Estimated by a model fitted to DFT

{"compound": "InTaO4(010) (P2/c) deposited on BeF2(10-10) (P3121)", "method": "ML-r2SCAN+rVV10", "work of separation W_sep [J m⁻²]": 1.5}
{"compound": "Pd7Se4(110) (P21212) deposited on ThNi2(10-11) (P6/mmm)", "method": "ML-r2SCAN+rVV10", "work of separation W_sep [J m⁻²]": 3.2}
{"compound": "RuAl(100) (Pm-3m) deposited on Ge2As2Te5(0001) (P-3m1)", "method": "ML-r2SCAN+rVV10", "remark": "this method failed a lab check: work of separation", "work of separation W_sep [J m⁻²]": 3.1}
{"compound": "HfSi(210) (Pnma) deposited on Rb2PtC2(10-10) (P-3m1)", "method": "ML-r2SCAN+rVV10", "remark": "this method failed a lab check: work of separation", "work of separation W_sep [J m⁻²]": 0.4}
{"compound": "Sr(111) on top of Ti-ended Ti5Si3(10−11) (Mn5Si3 structure)", "method": "ML-r2SCAN+rVV10", "remark": "this method has passed no lab check, and failed one on pairs that react", "work of separation W_sep [J m⁻²]": 1.7}
{"compound": "ZnFe2O4(110) (Fd-3m) deposited on BaBiO3(10-1) (C2/m)", "method": "ML-r2SCAN+rVV10", "work of separation W_sep [J m⁻²]": 1.6}
{"compound": "Zr3Te(110) (I-4) deposited on SrZnO2(001) (Pnma)", "method": "ML-r2SCAN+rVV10", "remark": "this method failed a lab check: work of separation", "work of separation W_sep [J m⁻²]": 3}
{"compound": "Fe(100) (Im-3m) deposited on ScGe(111) (Cmcm)", "method": "ML-r2SCAN+rVV10", "work of separation W_sep [J m⁻²]": 3.1}
{"compound": "Ta5Si3(101) (I4/mcm) deposited on Pd2Ge(11-21) (P-62m)", "method": "ML-r2SCAN+rVV10", "work of separation W_sep [J m⁻²]": 3.7}
{"compound": "NiB(111) (Cmcm) deposited on Ag2BaGeS4(110) (I-42m)", "method": "ML-r2SCAN+rVV10", "remark": "this method failed a lab check: work of separation", "work of separation W_sep [J m⁻²]": 1}
{"compound": "ZnIn2Se4(100) (I-4) deposited on LaOBr(001) (P4/nmm)", "method": "ML-r2SCAN+rVV10", "work of separation W_sep [J m⁻²]": 0.2}
{"compound": "I4/mmm In(001) on Fm-3m Pd(100)", "method": "ML-r2SCAN+rVV10", "work of separation W_sep [J m⁻²]": 3.5}
{"compound": "Ag(100) (Fm-3m) deposited on Sc2S3(001) (Fddd)", "method": "ML-r2SCAN+rVV10", "remark": "this method failed a lab check: work of separation", "work of separation W_sep [J m⁻²]": 0.9}
{"compound": "CuGaSe2(103) (I-42d) deposited on CaPdF6(01-12) (R-3)", "method": "ML-r2SCAN+rVV10", "work of separation W_sep [J m⁻²]": 0.8}
{"compound": "R-3m RbNdS2(0001) on F-43m AlAs(111)A", "method": "ML-r2SCAN+rVV10", "work of separation W_sep [J m⁻²]": 0.3}
{"compound": "ScSb(100) (Fm-3m) deposited on SrF2(110) (Fm-3m)", "method": "ML-r2SCAN+rVV10", "remark": "this method failed a lab check: work of separation", "work of separation W_sep [J m⁻²]": 0.5}
{"compound": "GdTaO4(001) (P2/c) deposited on ZnO(10-10) (P63mc)", "method": "ML-r2SCAN+rVV10", "work of separation W_sep [J m⁻²]": 1.6}
{"compound": "Mg2GeO4(110) (Fd-3m) deposited on CsCl(110) (Pm-3m)", "method": "ML-r2SCAN+rVV10", "work of separation W_sep [J m⁻²]": 1.1}
{"compound": "TbMg(100) (Pm-3m) deposited on BaF2(111) (Fm-3m)", "method": "ML-r2SCAN+rVV10", "remark": "this method failed a lab check: work of separation", "work of separation W_sep [J m⁻²]": 0.9}
{"compound": "I41md NbAs(101) on Fd-3m TiW(111) [bcc (111)]", "method": "ML-r2SCAN+rVV10", "work of separation W_sep [J m⁻²]": 3.6}
{"compound": "Nb5N6(10-10) (P63/mcm) deposited on ZrGe2(010) (Cmcm)", "method": "ML-r2SCAN+rVV10", "work of separation W_sep [J m⁻²]": 3.8}
{"compound": "CoSi(100) (P213) deposited on Ta2B(211) (I4/mcm)", "method": "ML-r2SCAN+rVV10", "work of separation W_sep [J m⁻²]": 4.5}
{"compound": "NbP(001) (I41md) deposited on GaF3(10-14) (R-3c)", "method": "ML-r2SCAN+rVV10", "remark": "this method failed a lab check: work of separation", "work of separation W_sep [J m⁻²]": 2.4}
{"compound": "MoN(10-10) (P63mc) deposited on ZnCr2O4(100) (Fd-3m)", "method": "ML-r2SCAN+rVV10", "remark": "this method failed a lab check: work of separation", "work of separation W_sep [J m⁻²]": 3}